Neither calculated nor measured, every value below is a machine-learned model's estimate of what the named method would find. Some random noise has been added.

Based on ML-estimated HSE06 hybrid DFT, the total binding energy (energy released on assembling the neutral cluster from isolated neutral defects) for a vacant site bordered by one Se and one Sb in substitutional positions in diamond-cubic Ge (Fd-3m) is estimated at about 3.9 eV.
With ML-estimated r2SCAN meta-GGA, the energy of segregation (dopant at the optimal interface site minus dopant in the semiconductor) for an interstitial C atom at the boundary between SiGe (100) and a film of TaC (remark: an idealized interface) is about -2.89 eV.
With exchange and correlation described by ML-estimated r2SCAN meta-GGA, the best-site segregation energy (interface minus semiconductor interior) for the Li/Ge (110) interface with a substitutional C atom (remark: an idealized interface) is about -0.8 eV.
For reference, the ML-estimated HSE06 hybrid DFT binding energy of the complex (positive means attraction) for neutral pair from neutral constituents for an Au interstitial defect adjacent to an O monovacancy in rutile SnO₂ is 3.95 eV.
Within the ML-estimated r2SCAN meta-GGA approximation, the separation energy per unit area (after relaxation, impurity kept on the side that minimizes the energy) for a layer of Al (001) on a substrate of TaSi2 (11-21) (C40 structure) with C impurities at 2.6e14 cm⁻² sandwiched between them (remark: not checked against measurements) takes the value 2.1 J/m².
Evaluating the binding energy (positive if they attract) (between neutral defects) for Sn on Ge's site next to interstitial Zn in diamond-cubic Ge (Fd-3m) with ML-estimated HSE06 hybrid DFT gives 0.4 eV.
The ML-estimated r2SCAN meta-GGA number for the minimum segregation energy (interface minus semiconductor interior, at the most favourable site) of an interface between NiSi and Ge (110) containing substitutional Be on the Ge site (remark: an idealized interface) is -1.0 eV.
In the case of interstitial Cr next to interstitial O in diamond-cubic Ge (Fd-3m), the binding energy (positive if they attract) (between neutral defects) from ML-estimated HSE06 hybrid DFT is about 0.8 eV.
In the case of the vacancy-centred ZnBV cluster in diamond-cubic germanium (Fd3̄m) (remark: all defects neutral), the total cluster binding energy from ML-estimated HSE06 hybrid DFT is about 1.21 eV.
The ML-estimated r2SCAN+rVV10 result for the interfacial work of separation (both surfaces relaxed, impurity retained by the one that binds it more strongly) of Ag (111)/Ta-ended TaN (10-12) (tungsten carbide structure) with Mn at a coverage of 1/4 ML between film and substrate (remark: this method has passed no lab check, and failed one on pairs that react) is about 2.6 J/m².
